Estimates for ideal, clean interfaces

{"compound": "hexagonal Ti(101̄1)/tetragonal AgGaSe₂(103) stack", "method": "ML-estimated r2SCAN+rVV10", "remark": "this method failed a lab check: work of separation", "work of interfacial separation [J/m²]": 3.02}
{"compound": "hexagonal Ta₄AlC₃(0001)/rhombohedral B₁₃C₂(011̄5) stack", "method": "ML-estimated r2SCAN+rVV10", "work of interfacial separation [J/m²]": 4.47}
{"compound": "fcc Al(100)/cubic LaMg(111) stack", "method": "ML-estimated r2SCAN+rVV10", "work of interfacial separation [J/m²]": 2.01}
{"compound": "β-TeO₃(011̄2)/α-Cr₂O₃(101̄1) stack", "method": "ML-estimated r2SCAN+rVV10", "work of interfacial separation [J/m²]": 2.44}
{"compound": "rhombohedral BaGeF₆(112̄0)/cubic KBr(100) stack", "method": "ML-estimated r2SCAN+rVV10", "work of interfacial separation [J/m²]": 0.27}
{"compound": "tetragonal AgGaSe₂(110)/tetragonal NaMgAs(101) stack", "method": "ML-estimated r2SCAN+rVV10", "work of interfacial separation [J/m²]": 0.56}
{"compound": "Im-3m Li(110) on C2/c BiVO4(010)", "method": "ML-estimated r2SCAN+rVV10", "remark": "this method failed a lab check: work of separation", "work of interfacial separation [J/m²]": 2.07}
{"compound": "hexagonal TaSi₂(0001)/hexagonal SrCuAs(0001) stack", "method": "ML-estimated r2SCAN+rVV10", "remark": "this method failed a lab check: work of separation", "work of interfacial separation [J/m²]": 1.08}